# A fitted model's guesses for real and hypothetical materials (not calculations)

a Ca₀.₅Pb₀.₅Zr₀.₅Sn₀.₅O₃/CaSnO₃ heterostructure (substrate: LaScO₃(001)) was studied in an ML model of a dielectric-dependent hybrid + SOC (remark: this method failed a lab check), where its hole barrier from Ca₀.₅Pb₀.₅Zr₀.₅Sn₀.₅O₃ into CaSnO₃ equals 1.5 eV. Within an ML model of a dielectric-dependent hybrid + SOC, a LaScO₃/NaNbO₃ heterostructure (substrate: NdScO₃(001)) (remark: this method failed a lab check) is found to have a hole barrier from LaScO₃ into NaNbO₃ of -0.2 eV. Within an ML model of a dielectric-dependent hybrid + SOC, a KₓAg₁₋ₓNbO₃ (x = 0.5)/SrTiO₃ heterostructure (substrate: BaTiO₃(001)) (remark: this method failed a lab check) is found to have a hole barrier from K₀.₅Ag₀.₅NbO₃ into SrTiO₃ of 0.1 eV. a SrHfO₃/KTaO₃ heterostructure (substrate: PbHf₀.₇₅Ti₀.₂₅O₃(001)) was studied in an ML model of a dielectric-dependent hybrid + SOC (remark: this method failed a lab check), where its hole barrier from SrHfO₃ into KTaO₃ equals -0.4 eV. β-Al0.5In0.25Ga1.25O3/β-Al0.75Ga1.25O3 on β-AlGaO3(010) was studied in an ML model of a dielectric-dependent hybrid + SOC (remark: this method failed a lab check), where its hole barrier from β-Al₀.₅In₀.₂₅Ga₁.₂₅O₃ into β-Al₀.₇₅Ga₁.₂₅O₃ equals 0.1 eV. a LaScO₃/K₀.₅Ag₀.₅Nb₀.₇₅Sb₀.₂₅O₃ heterostructure (substrate: SrTiO₃(001)) was studied in an ML model of a dielectric-dependent hybrid + SOC (remark: this method failed a lab check), where its hole barrier from LaScO₃ into K₀.₅Ag₀.₅Nb₀.₇₅Sb₀.₂₅O₃ equals -0.1 eV. Within an ML model of a dielectric-dependent hybrid + SOC, a BaTiO₃/BaₓSr₁₋ₓZrO₃ (x = 0.5) heterostructure (substrate: PbTiO₃(001)) (remark: this method failed a lab check) is found to have a hole barrier from BaTiO₃ into Ba₀.₅Sr₀.₅ZrO₃ of 0.8 eV. Within an ML model of a dielectric-dependent hybrid + SOC, CaSn0.25Ti0.75O3/Sr0.5Pb0.5Hf0.5Ge0.5O3 on NdGaO3(001) (remark: this method failed a lab check) is found to have a hole barrier from CaSn₀.₂₅Ti₀.₇₅O₃ into Sr₀.₅Pb₀.₅Hf₀.₅Ge₀.₅O₃ of -1.1 eV.